Surrogate-model predictions

compound  method  remark  result
Co (10-11) [P63/mmc]/SrGeTeO6 (0001) [P312] stack  ML-estimated r²SCAN+rVV10  this method failed a lab check: work of separation  ideal work of separation (W_sep) 0.45 J/m2
Pca21 PtGeSe(010) on P-42m AgIn5Se8(001)  ML-estimated r²SCAN+rVV10  -  ideal work of separation (W_sep) 0.46 J/m2
P42/mnm Ti2N(210) on Fm-3m ZrO2(111)  ML-estimated r²SCAN+rVV10  this method failed a lab check: work of separation  ideal work of separation (W_sep) 2.28 J/m2
Co2MnSi (110) [Fm-3m]/MgO2H2 (0001) [P-3m1] stack  ML-estimated r²SCAN+rVV10  this method failed a lab check: work of separation  ideal work of separation (W_sep) 0.42 J/m2
Ni2B (101) [I4/mcm]/OsSi (110) [P213] stack  ML-estimated r²SCAN+rVV10  this method failed a lab check: work of separation  ideal work of separation (W_sep) 4.65 J/m2
Im-3m Mo(110) on R-3m NaYS2(0001)  ML-estimated r²SCAN+rVV10  this method failed a lab check: work of separation  ideal work of separation (W_sep) 0.41 J/m2
Ba2ZnO3 (001) [C2/c]/MgGeAs2 (100) [I-42d] stack  ML-estimated r²SCAN+rVV10  -  ideal work of separation (W_sep) 1.36 J/m2
Au (110) [Fm-3m]/InAs (100) [F-43m] stack  ML-estimated r²SCAN+rVV10  this method failed a lab check: work of separation  ideal work of separation (W_sep) 1.52 J/m2
TaB2 (10-12) [P6/mmm]/LiTl (100) [Pm-3m] stack  ML-estimated r²SCAN+rVV10  -  ideal work of separation (W_sep) 2.29 J/m2
P63/mmc TiSe(10-10) on P42/mnm RuIn3(101)  ML-estimated r²SCAN+rVV10  this method failed a lab check: work of separation  ideal work of separation (W_sep) 1.64 J/m2
Nb (110) [Im-3m]/LaH2 (111) [Fm-3m] stack  ML-estimated r²SCAN+rVV10  -  ideal work of separation (W_sep) 2.05 J/m2
NdSe (100) [Fm-3m]/BaAg2 (011) [Imma] stack  ML-estimated r²SCAN+rVV10  -  ideal work of separation (W_sep) 0.71 J/m2
P63/mmc Ti(10-11) on R-3m KErS2(0001)  ML-estimated r²SCAN+rVV10  this method failed a lab check: work of separation  ideal work of separation (W_sep) 0.43 J/m2
PdCu3 (100) [Pm-3m]/Pd3Te2 (010) [Cmcm] stack  ML-estimated r²SCAN+rVV10  -  ideal work of separation (W_sep) 2.53 J/m2
Ta (110) [Im-3m]/CsICl2 (01-12) [R-3m] stack  ML-estimated r²SCAN+rVV10  this method failed a lab check: work of separation  ideal work of separation (W_sep) 2.56 J/m2
IrGe4 (10-11) [P3121]/PtCoO2 (11-20) [R-3m] stack  ML-estimated r²SCAN+rVV10  -  ideal work of separation (W_sep) 2.37 J/m2
GdGaO3 (100) [Pnma]/CuGaS2 (110) [I-42d] stack  ML-estimated r²SCAN+rVV10  -  ideal work of separation (W_sep) 1.27 J/m2
Fm-3m Au(110) on P63/mmc NiAs(10-11)  ML-estimated r²SCAN+rVV10  -  ideal work of separation (W_sep) 2.12 J/m2
Mg (0001) on top of molybdenum disilicide-structured MoSi2 (101)  ML-estimated r²SCAN+rVV10  this method has passed no lab check, and failed one on pairs that react  separation work 2.08 J/m2
YSi (010) [Cmcm]/TaN (11-20) [P-62m] stack  ML-estimated r²SCAN+rVV10  -  ideal work of separation (W_sep) 2.63 J/m2
P63/mmc Co(10-10) on P63mc AlN(10-10)  ML-estimated r²SCAN+rVV10  this method failed a lab check: work of separation  ideal work of separation (W_sep) 2.28 J/m2
P63/mmc Hf2S(0001) on R-3m CuInO2(01-12)  ML-estimated r²SCAN+rVV10  this method failed a lab check: work of separation  ideal work of separation (W_sep) 4.21 J/m2
CoSi (110) [P213]/Mo3Ge (110) [Pm-3n] stack  ML-estimated r²SCAN+rVV10  -  ideal work of separation (W_sep) 4.8 J/m2
P21/m Pt6Si5(001) on Pm-3n Nb3Pt(111)  ML-estimated r²SCAN+rVV10  -  ideal work of separation (W_sep) 4.46 J/m2